Approximate values from a learned model for real and hypothetical materials

The Si_Er + Er_Si antisite pair in orthorhombic Er4Mg3Si2 in Cmmm, orthorhombic (charge: 0) was studied in ML-r²SCAN, where its energy cost of swapping two nearby atoms equals 3.33 eV.
Within ML-r²SCAN+rVV10, S and In on each other's sites in KAuIn2S4 in P-3m1 (charge: 0) is found to have an energy cost of swapping two nearby atoms of 4.55 eV.
Within ML-r²SCAN, the Mn_Pt + Pt_Mn antisite pair in tetragonal Mn2Ir5Pt in I4/mmm, tetragonal (charge: 0) is found to have an energy cost of swapping two nearby atoms of 0.11 eV.
Within ML-r²SCAN, the Si_Pt + Pt_Si antisite pair in orthorhombic Ba2PtSi3 in Fmmm, orthorhombic (charge: 0) is found to have an energy cost of swapping two nearby atoms of 0.81 eV.
The Mg_N + N_Mg antisite pair in trigonal Ba3MgRe2N6 in P-3m1, trigonal (charge: 0) was studied in ML-r²SCAN, where its energy cost of swapping two nearby atoms equals 5.18 eV.
The O_W + W_O antisite pair in tetragonal WO2 in P41212, tetragonal (charge: 0) was studied in ML-r²SCAN, where its energy cost of swapping two nearby atoms equals 10.61 eV.
Within ML-r²SCAN+U, the Ge_Mn + Mn_Ge antisite pair in monoclinic Mn2Ge3O8 in C2/m, monoclinic (charge: 0) is found to have an energy cost of swapping two nearby atoms of 2.52 eV.
Within ML-r²SCAN, the Zn_Au + Au_Zn antisite pair in orthorhombic Mg2Au3Zn5 in Cmc21, orthorhombic (charge: 0) is found to have an energy cost of swapping two nearby atoms of 0.20 eV.
Within ML-r²SCAN, the Ca_Lu + Lu_Ca antisite pair in rhombohedral Ca3Lu4O9 in R3, rhombohedral (charge: 0) is found to have an energy cost of swapping two nearby atoms of 0.46 eV.
The La_Ge + Ge_La antisite pair in orthorhombic LaGe2 in Cmce, orthorhombic (charge: 0) was studied in ML-r²SCAN+rVV10, where its energy cost of swapping two nearby atoms equals 3.42 eV.
The Al_Ni + Ni_Al antisite pair in tetragonal LaNiAlN in P4/nmm, tetragonal (charge: 0) was studied in ML-r²SCAN, where its energy cost of swapping two nearby atoms equals 1.72 eV.
Within ML-r²SCAN, Au and Cu on each other's sites in Au3Cu in Pmmn (charge: 0) is found to have an energy cost of swapping two nearby atoms of 0.19 eV.
The Al_Y + Y_Al antisite pair in rhombohedral Y3ScAl8 in R3m, rhombohedral (charge: 0) was studied in ML-r²SCAN, where its energy cost of swapping two nearby atoms equals 2.47 eV.
The Fe_Ir + Ir_Fe antisite pair in cubic FeIr3 in Pm-3m, cubic (charge: 0) was studied in ML-r²SCAN, where its energy cost of swapping two nearby atoms equals 0.15 eV.
Within ML-r²SCAN+U, the Ca_Mn + Mn_Ca antisite pair in tetragonal Ca14CoMnO16 in P4/mmm, tetragonal (charge: 0) is found to have an energy cost of swapping two nearby atoms of -0.03 eV.
The Ga_Rh + Rh_Ga antisite pair in tetragonal Ge2RhGa8 in P4/mmm, tetragonal (charge: 0) was studied in ML-r²SCAN, where its energy cost of swapping two nearby atoms equals 1.21 eV.
Within ML-r²SCAN, the Ag_Zn + Zn_Ag antisite pair in cubic YAg2Zn in Fm-3m, cubic (charge: 0) is found to have an energy cost of swapping two nearby atoms of 0.03 eV.
Within ML-r²SCAN+U, Lu and In on each other's sites in LuInO3 in P21/c (charge: 0) is found to have an energy cost of swapping two nearby atoms of 0.46 eV.
The Ge_Y + Y_Ge antisite pair in monoclinic Y2GeO5 in C2/c, monoclinic (charge: 0) was studied in ML-r²SCAN, where its energy cost of swapping two nearby atoms equals 3.29 eV.
The Ni_Au + Au_Ni antisite pair in orthorhombic ScNbNi2Au in Cmmm, orthorhombic (charge: 0) was studied in ML-r²SCAN, where its energy cost of swapping two nearby atoms equals 0.37 eV.
The Mo_Ti + Ti_Mo antisite pair in monoclinic MoTi2O2(PO4)2 in P21/c, monoclinic (charge: 0) was studied in ML-r²SCAN+U, where its energy cost of swapping two nearby atoms equals 0.40 eV.
The La_Sc + Sc_La antisite pair in hexagonal RbLa3Sc4O11 in P-6, hexagonal (charge: 0) was studied in ML-r²SCAN, where its energy cost of swapping two nearby atoms equals 1.63 eV.
The Ir_Mn + Mn_Ir antisite pair in tetragonal Ca2MnIr3Ge4 in P-4m2, tetragonal (charge: 0) was studied in ML-r²SCAN, where its energy cost of swapping two nearby atoms equals -0.10 eV.
Within ML-r²SCAN, the La_Mo + Mo_La antisite pair in monoclinic La4W3MoO14 in C2/m, monoclinic (charge: 0) is found to have an energy cost of swapping two nearby atoms of 2.56 eV.
The In_Cu + Cu_In antisite pair in orthorhombic CuSc2InS4 in Cmcm, orthorhombic (charge: 0) was studied in ML-r²SCAN, where its energy cost of swapping two nearby atoms equals 1.46 eV.
Within ML-r²SCAN+rVV10, Pd and Se on each other's sites in PdSe2 in Pbca (charge: 0) is found to have an energy cost of swapping two nearby atoms of 2.43 eV.
Within ML-r²SCAN, Ni and Sb on each other's sites in Ni2NbSb in P63/mmc (charge: 0) is found to have an energy cost of swapping two nearby atoms of 2.70 eV.
The In_Hf + Hf_In antisite pair in cubic Hf3InN in Pm-3m, cubic (charge: 0) was studied in ML-r²SCAN, where its energy cost of swapping two nearby atoms equals 2.28 eV.
Within ML-r²SCAN, the Ge_Rh + Rh_Ge antisite pair in orthorhombic Zr2RhGe in Pmc21, orthorhombic (charge: 0) is found to have an energy cost of swapping two nearby atoms of 0.94 eV.
Within ML-r²SCAN, Ga and Ru on each other's sites in NiRuGa2 in P4/mmm (charge: 0) is found to have an energy cost of swapping two nearby atoms of 2.19 eV.
Sc and Ca on each other's sites in CaSc2O4 in Cm (charge: 0) was studied in ML-r²SCAN+U, where its energy cost of swapping two nearby atoms equals 0.61 eV.
The Al_Te + Te_Al antisite pair in orthorhombic Y5Al2Te2 in Cmce, orthorhombic (charge: 0) was studied in ML-r²SCAN, where its energy cost of swapping two nearby atoms equals 1.05 eV.